Learned estimates of DFT results for known or invented materials.

Nb3IrB4 [Pmmm], (110) surface by ML-DFT-r2SCAN => surface energy 2.57 J/m2
(0001)-oriented As5 Co1 Si5 Ta6 Zn1 surface [P$\bar{3}$m1, No. 164] by ML-DFT-r2SCAN => surface energy 0.70 J/m2
(102)-oriented Re1 Si1 W5 surface [P4/nmm, No. 129] by ML-DFT-r2SCAN => surface energy 3.26 J/m2
(10$\bar{1}$)-oriented Co2 Si1 Zr2 surface [C2/c, No. 15] by ML-DFT-r2SCAN => surface energy 2.05 J/m2